Estimated by a model fitted to DFT

Ti3Ge (110)/β-W (100) interface | estimated r2SCAN+rVV10 | separation work 5.22 J m-2
MgTiO3 (01-12)/Na2O (110) interface | estimated r2SCAN+rVV10 | separation work 1.23 J m-2
Pbcn W2C(010) on Fm-3m SrF2(111) | estimated r2SCAN+rVV10 (remark: this method failed a lab check: work of separation) | separation work 1.08 J m-2
P63/mmc Re(10-11) on F-43m CuCl(110) | estimated r2SCAN+rVV10 (remark: this method failed a lab check: work of separation) | separation work 1.91 J m-2
Zr-terminated 211 MAX-type Zr2SnC (0001)–Zr (0001) interface | estimated r2SCAN+rVV10 (remark: this method has passed no lab check, and failed one on pairs that react) | ideal work of separation (W_sep) 3.48 J m-2
Bi (01-12)/ErMg (100) interface | estimated r2SCAN+rVV10 | separation work 2.08 J m-2
TiAl (110)/Sm2O2S (0001) interface | estimated r2SCAN+rVV10 (remark: this method failed a lab check: work of separation) | separation work 1.58 J m-2
Ta5Si3 (110)/Hf5Al3N (10-10) interface | estimated r2SCAN+rVV10 | separation work 3.77 J m-2
Mg(0001) on SiO2(101) (α-cristobalite structure) | estimated r2SCAN+rVV10 (remark: this method failed a lab check: a work of adhesion's change between two substrates) | ideal work of separation (W_sep) 0.17 J m-2
Ir (100)/HfW2 (111) interface | estimated r2SCAN+rVV10 | separation work 6.97 J m-2
Fm-3m Co2MnGa(110) on I41/amd Sn(101) | estimated r2SCAN+rVV10 | separation work 2.33 J m-2
O-terminated delafossite-type PtCoO2 (01−11)–RuAl (110) interface | estimated r2SCAN+rVV10 (remark: this method has passed no lab check, and failed one on pairs that react) | ideal work of separation (W_sep) 2.93 J m-2
Co2FeGa (100)/Mo2B (001) interface | estimated r2SCAN+rVV10 | separation work 5.34 J m-2
lithium niobate-type LiNbO3 (11−20)–Sr (001) interface | estimated r2SCAN+rVV10 (remark: this method failed a lab check: a work of adhesion's change between two substrates) | ideal work of separation (W_sep) 1.48 J m-2
YbSi2 (10-11)/LaGaO3 (001) interface | estimated r2SCAN+rVV10 (remark: this method failed a lab check: work of separation) | separation work 1.68 J m-2
Si-terminated FeSi-type CoSi (111)–Sr (001) interface | estimated r2SCAN+rVV10 (remark: this method has passed no lab check, and failed one on pairs that react) | ideal work of separation (W_sep) 2.28 J m-2